Approximate values from a learned model for real and hypothetical materials (not simulated directly):

crystalline HfZrC2/Al2O3 interface by ML-r2SCAN meta-GGA (remark: a learned potential made the glass; this method failed a lab check) → effective workfunction Φ_eff 4.5 eV
Ru3Sr on amorphous ZrO2 by ML-r2SCAN meta-GGA (remark: a learned potential made the glass; this method failed a lab check) → effective workfunction Φ_eff 3.6 eV
Ba3In/HfO2 interface by ML-r2SCAN meta-GGA (remark: a learned potential made the glass; this method failed a lab check) → effective workfunction Φ_eff 3.2 eV
Nb3Ta/HfSiO4 interface by ML-r2SCAN meta-GGA (remark: a learned potential made the glass; this method failed a lab check) → effective workfunction Φ_eff 4.1 eV
largely disordered ReZr/HfO2 interface by ML-r2SCAN meta-GGA (remark: a learned potential made the glass; this method failed a lab check) → effective workfunction Φ_eff 3.6 eV
crystalline Pt3Nb on amorphous Al2O3 by ML-r2SCAN meta-GGA (remark: a learned potential made the glass; this method failed a lab check) → effective workfunction Φ_eff 5.0 eV
largely disordered Ti3Ni/HfSiO4 interface by ML-r2SCAN meta-GGA (remark: a learned potential made the glass; this method failed a lab check) → effective workfunction Φ_eff 3.9 eV
crystalline W3YC4 on amorphous Al2O3 with 2 O/nm² between them by ML-r2SCAN meta-GGA (remark: a learned potential made the glass; this method failed a lab check) → effective workfunction Φ_eff 4.3 eV